Estimated by a model fitted to DFT

We ran ML-predicted r2SCAN+rVV10 on Pr2O3(0001) [P-3m1]/Ag3AsS4(010) [Pmn21] and found that its ideal work of separation (W_sep) is 1.04 J m-2. We ran ML-predicted r2SCAN+rVV10 on I41md TaAs(001) on Fm-3m Cu(110) and found that its ideal work of separation (W_sep) is 3.91 J m-2.